According to ML-HSE06, the barium calcium oxide BaCa2O4 [I41/a] has a high-frequency dielectric constant ε_∞ of 3.39. At the ML-r2SCAN level, crystalline Nb3YC4 on amorphous ZrO2 (remark: a learned potential made the glass; this method failed a lab check) shows an EWF of 3.84 eV. According to ML-r²SCAN with HSE06's shift, amorphous Co78Ti12Si10 oxide (remark: a learned potential made the glass; this method failed a lab check) has an estimated E_Tauc of 3.86 eV. According to ML-r2SCAN, CaMgPt6 [Fm-3m] has a shear modulus of 73 GPa. At the ML-r2SCAN level, CaSb11Al [P6222] shows an ω_p of 2.42 eV. According to ML-r2SCAN, the (10-14) face of rubidium indium sulfide RbInS2 [R-3m] has an IP of 4.90 eV. According to ML-HSE06 with spin–orbit coupling, In0.375Al0.0625Ga0.5625As0.125Sb0.875/indium arsenide on a (110) In0.3125Al0.6875Sb substrate (remark: this method failed a lab check) has an E_v(In0.375Al0.0625Ga0.5625As0.125Sb0.875) - E_v(InAs) of 0.43 eV. According to ML-r²SCAN+rVV10, amorphous (Y2O3)0.7(Al2O3)0.3 (remark: a learned potential made the glass) has a formation energy per atom of -3.67 eV/atom.